Estimates, from a fitted model

# ML-estimated total thermal conductivity [W/(cm K)]; ML-estimated formation enthalpy [eV/atom]; ML-estimated volume per atom [Å³]
Mn3Si2C3O13 0.0271 -2.15 10.73
MgHfO3 0.072 -3.55 11.13
orthorhombic MgSe0.05S0.95O4 (space group Pnma) 0.0389 -2.19 11.40
MgCsAs 0.0230 -0.80 31.0
YLaSeO 0.118 -2.74 21.6
BiSbS2O 0.0117 -0.70 21.4
SrWSe4 0.0129 -0.91 28.3
Mg0.9Na0.1Se 0.0209 -1.50 21.7
CuAs2 0.127 -0.07 18.39
Co3In3TiO11 0.0328 -1.87 10.71
CoAgAs 0.081 -0.07 14.90
cubic VCs3Se4 (space group I-43m) 0.0058 -1.20 38.4
Cs2Tb2SiO6 0.0126 -3.21 17.12
TaGe2Br6 0.0111 -0.84 30.1
NiRu0.75Pt0.25F6 0.0265 -1.95 12.25
KBi0.1Cr0.9F3 0.0185 -2.88 15.10